Surrogate-model predictions

ML-estimated HSE06 predicts that Al on Si's site next to interstitial vanadium (V, which isn't a vacancy) in 4H-SiC (P63mc) has a binding energy (positive if they attract) (Al_Si(-1) + vanadium_i(0) → Al_Si–vanadium_i(-1)) of 0.33 eV.
estimated HSE06 predicts that the (Ti_Hf–Na_i) defect complex in polar orthorhombic HfO2 (Pca21, no. 29) has a binding energy (positive if they attract) (Fermi level at the conduction band's bottom) of 0.13 eV.
ML-estimated HSE06 gives the (Cl_i–F_i) defect complex in Si a binding energy (positive if they attract) (Fermi level at the conduction band's bottom) of 1.26 eV.
ML-estimated HSE06 predicts that the (Cl_i–Ga_i) defect complex in GaN (remark: shallow levels aren't counted) has a transition level below conduction band (+2/+1) of 0.8 eV.
estimated HSE06 predicts that the (N_O–Sn_Al) defect complex in alpha-Al2O3 has a binding energy (positive if they attract) (N_O(+3) + Sn_Al(+1) → N_O–Sn_Al(+4)) of -1.12 eV.